Surrogate-model predictions

Within ML-predicted r2SCAN+rVV10, P63/mmc RhTe(10-11) on Cmcm YGe(001) is found to have an interfacial work of separation of 1.87 J/m². P4̄m2 CdZnTe₂(112) [zincblende (110)] on a Fm3̄m PbSe(110) substrate was studied in ML-predicted r2SCAN+rVV10, where its interfacial work of separation equals 0.73 J/m². Within ML-predicted r2SCAN+rVV10, I4/mcm Nb₅Ge₃(110) on a P6̄m2 WC(112̄0) substrate is found to have an interfacial work of separation of 4.85 J/m². Ir(111) on top of TaN-terminated Ta₂N(112̄1) was studied in ML-predicted r2SCAN+rVV10 (remark: this method has passed no lab check, and failed one on pairs that react), where its interfacial work of separation equals 5.25 J/m². Within ML-predicted r2SCAN+rVV10, Rh(001) on top of MoO₂(010) (remark: this method has passed no lab check, and failed one on pairs that react) is found to have an interfacial work of separation of 2.32 J/m². P3̄m1 Ti₂O(011̄1) on a Fm3̄m Pd(111) substrate was studied in ML-predicted r2SCAN+rVV10, where its interfacial work of separation equals 4.52 J/m². Fm3̄m Cu(111) on a P6/mmm CoSn(0001) substrate was studied in ML-predicted r2SCAN+rVV10, where its interfacial work of separation equals 3.27 J/m². P6₃/mmc Cd(101̄0) on a Fm3̄m ErAs(100) substrate was studied in ML-predicted r2SCAN+rVV10, where its interfacial work of separation equals 1.05 J/m². Within ML-predicted r2SCAN+rVV10, P4/mmm CoPt(100) on an I4/mmm Ba₂SnO₄(001) substrate (remark: this method failed a lab check: work of separation) is found to have an interfacial work of separation of 0.77 J/m². P6̄2m TaN(112̄0) on a Cmcm VB(001) substrate was studied in ML-predicted r2SCAN+rVV10, where its interfacial work of separation equals 3.53 J/m². Within ML-predicted r2SCAN+rVV10, Fm-3m Rh(100) on P-3m1 HfS2(0001) (remark: this method failed a lab check: work of separation) is found to have an interfacial work of separation of 1.64 J/m². Within ML-predicted r2SCAN+rVV10, I4/m Ba₂CaWO₆(110) on an I4₁/amd TiO₂(112) substrate is found to have an interfacial work of separation of 1.1 J/m². Within ML-predicted r2SCAN+rVV10, Pm3̄m BaMoO₃(100) on a P6/mmm NbAu₂(112̄0) substrate is found to have an interfacial work of separation of 2.29 J/m². Within ML-predicted r2SCAN+rVV10, Fm3̄m Li₂S(111) on an I4₁/a HfGeO₄(001) substrate is found to have an interfacial work of separation of 0.58 J/m². Within ML-predicted r2SCAN+rVV10, Pm3̄m RuAl(100) on a P4₂/mnm SnO₂(110) substrate (remark: this method failed a lab check: work of separation) is found to have an interfacial work of separation of 2.35 J/m². Within ML-predicted r2SCAN+rVV10, R3̄m MgAl₂Se₄(0001) on a C2/m MgV₂O₆(001) substrate is found to have an interfacial work of separation of 0.2 J/m². Within ML-predicted r2SCAN+rVV10, P3̄m1 ZrTe₂(0001) on a P3̄m1 Ag₂F(101̄0) substrate is found to have an interfacial work of separation of 0.68 J/m². Within ML-predicted r2SCAN+rVV10, Cmc2₁ MoP₂(010) on a P4₂/mnm RuIn₃(001) substrate (remark: this method failed a lab check: work of separation) is found to have an interfacial work of separation of 1.62 J/m². Within ML-predicted r2SCAN+rVV10, Pm3̄m Pd₃Sn(110) on a Pm3̄m BaSnO₃(100) substrate (remark: this method failed a lab check: work of separation) is found to have an interfacial work of separation of 1.81 J/m². I4/mmm VNi₃(112) on a P4₁2₁2 SiO₂(101) substrate was studied in ML-predicted r2SCAN+rVV10 (remark: this method failed a lab check: work of separation), where its interfacial work of separation equals 2.72 J/m². C2/c Nb₂O₅(100) on a R3̄ MgTiO₃(011̄2) substrate was studied in ML-predicted r2SCAN+rVV10, where its interfacial work of separation equals 2.44 J/m². Within ML-predicted r2SCAN+rVV10, P3̄m1 Mg₃Sb₂(101̄1) on a Fm3̄m Na₂S(111) substrate is found to have an interfacial work of separation of 0.69 J/m². Within ML-predicted r2SCAN+rVV10, Pnma HfSi(001) on a R3̄m MgAl₂Se₄(0001) substrate (remark: this method failed a lab check: work of separation) is found to have an interfacial work of separation of 0.65 J/m². Within ML-predicted r2SCAN+rVV10, Co(0001) on top of TiSi-terminated Ti₅Si₃(0001) (remark: this method has passed no lab check, and failed one on pairs that react) is found to have an interfacial work of separation of 4.11 J/m². P6₃/mmc Ti₂GaC(0001) on a R3̄c NdAlO₃(101̄4) substrate was studied in ML-predicted r2SCAN+rVV10 (remark: this method failed a lab check: work of separation), where its interfacial work of separation equals 2.79 J/m². Within ML-predicted r2SCAN+rVV10, P4/nmm ZrSiSe(001) on P63mc Ru7B3(10-10) is found to have an interfacial work of separation of 1.66 J/m². Pm3̄m PrMg(110) on a Pm3̄m SrHg(110) substrate was studied in ML-predicted r2SCAN+rVV10, where its interfacial work of separation equals 1.57 J/m². Within ML-predicted r2SCAN+rVV10, P4/mmm MnPt(101) on a Fm3̄m KCl(100) substrate (remark: this method failed a lab check: work of separation) is found to have an interfacial work of separation of 0.51 J/m². Within ML-predicted r2SCAN+rVV10, I-42d AgGaSe2(101) on Immm RbO(001) is found to have an interfacial work of separation of 0.31 J/m². C2/m TaSb₂(001) on an I4/mmm Pt₂Si(101) substrate was studied in ML-predicted r2SCAN+rVV10, where its interfacial work of separation equals 3.02 J/m². Within ML-predicted r2SCAN+rVV10, Fm3̄m Cu(100) on a P4/nmm AgLaOS(001) substrate (remark: this method failed a lab check: work of separation) is found to have an interfacial work of separation of 1.84 J/m². Within ML-predicted r2SCAN+rVV10, F4̄3m TiNiSn(110) on a Fm3̄m GeTe(110) substrate is found to have an interfacial work of separation of 2.2 J/m².